Approximate values from a learned model for possibly hypothetical materials

When Ba2YAlCr3O12 in P-1 is calculated with ML-r2SCAN+U, the hole mass is 7.9 m_e. When LaAl2Ga in R-3m is calculated with ML-r²SCAN, the plasma frequency is 3.56 eV.